According to ML-r²SCAN+rVV10 with HSE06 band edges, H on the Se site in germanium(IV) selenide (GeSe₂) (P2₁/c) (in the growth that favours it most) (remark: further charges may be stable) has a defect formation energy with E_F halfway between the VBM and CBM of 1.42 eV.
At the ML-r²SCAN+rVV10 with HSE06 band edges level, monolayer α-In2Se3 (tetrahedral In down) on Y(0001) (remark: this method failed a lab check) shows an n-SBH of 0.39 eV.
At the ML-r²SCAN+rVV10 level, an Au (111)/N-terminated MoN (11−20) stack (remark: this method failed a lab check) shows a work of separation of 0.86 J m-2.
At the ML-r2SCAN meta-GGA level, YScPt₂ (P2₁/m) shows a Drude plasma frequency of 3.95 eV.
According to ML-r²SCAN+rVV10, a VSe₂ contact to 1L-α-In₂Se₃ (octahedral In down) has an ideal work of separation (unrelaxed) of 0.25 J m-2.
According to ML-r2SCAN meta-GGA, the interface between HfSb and a-ZrO₂ (remark: a learned potential made the glass) has a work of separation W_sep without relaxation of 1.90 J m-2.
According to ML-r²SCAN+rVV10, the (02-21) face of Mn₃Sc₂Te₃O₁₈ (R32) has a valence band maximum below the vacuum level of 6.74 eV.
According to ML-r²SCAN+rVV10, the (001) face of C₁₃H₉FO₃ (P-1) has a specific surface energy of 0.11 J m-2.
At the ML-r²SCAN+rVV10 level, GaHfSe3 (P-3m1) shows a hole effective mass m_h* of 0.55 m₀.
At the ML-HSE06 hybrid DFT level, Cs₃Na₃SiPdBr₁₆ (P4mm) shows a predicted E_g of 1.32 eV.
At the ML-r²SCAN+rVV10 level, Rb₂AgPSe₄ (P2) (at 300 K) shows a lattice contribution to thermal conductivity in the isotopically pure limit of 0.37 W/(m·K).
According to ML-r²SCAN+rVV10 on a learned potential's paths, As vacancy diffusion in As₂Se₂S (R-3m) (ion charge: 3, path: the easiest) has an E_m of 0.81 eV.
According to ML-HSE06 hybrid DFT, CaWN₂ (R3m) has a predicted E_g of 0.78 eV.
At the ML-HSE06 hybrid DFT level, the (10-17) face of BaCa₂V₂O₈ (R-3m) (from the bulk band edges) shows a valence band maximum below the vacuum level of 7.55 eV.
According to ML-r2SCAN meta-GGA, the (101) face of As₂Al (I4/mmm) has a workfunction of 4.97 eV.
According to ML-r2SCAN meta-GGA, NaB₂(NO₄)₃ (R-3c) has a static ε_r of 4.48.
According to ML-r2SCAN meta-GGA, the (11-21) face of GaNb₇O₁₉ (P321) (from the bulk band edges) has a valence band maximum below the vacuum level of 7.80 eV.
At the ML-r2SCAN meta-GGA level, the (100) face of CaTm₂O₄ (Pnma) (from the bulk band edges) (remark: 4f levels left out) shows a valence band maximum below the vacuum level of 4.41 eV.
According to an ML model of a dielectric-dependent hybrid + spin-orbit coupling, CaTiO₃/CaSnO₃ on La₀.₅Y₀.₅Ga₀.₂₅Sc₀.₇₅O₃(001) (remark: this method failed a lab check) has a valence band offset (CaTiO₃ relative to CaSnO₃) of 0.94 eV.
According to ML-HSE06 hybrid DFT, the (11-1) face of NaFeO₃ (C2/m) (from the bulk band edges) has a valence band maximum below the vacuum level of 6.74 eV.
At the ML-r2SCAN meta-GGA level, RaCuOSe (P4/nmm) shows an enthalpy of formation of -1.53 eV per atom.
At the ML-HSE06 hybrid DFT level, ordered Al₂Ge₀.₅Si₀.₅Te (P3m1) shows a high-frequency dielectric constant of 9.0.
At the ML-r2SCAN meta-GGA level, GeSiTe₃ (R3m) shows a predicted E_g of 0.00 eV.
At the ML-r2SCAN meta-GGA level, the interface between In₃Hf and a-SiO₂ (remark: a learned potential made the glass; this method failed a lab check) shows an effective workfunction Φ_eff of 4.15 eV.